Estimated by a model fitted to DFT

{"formula": "Cu6Sn5(001) [C2/c]/PbSe(110) [Fm-3m] junction", "xc": "estimated r2SCAN+rVV10", "remark": "this method failed a lab check: work of separation", "W_sep [J m⁻²]": 1}
{"formula": "F-43m ZnTe(111)B on P-3c1 Mg4Nb2O9(0001)", "xc": "estimated r2SCAN+rVV10", "W_sep [J m⁻²]": 0.8}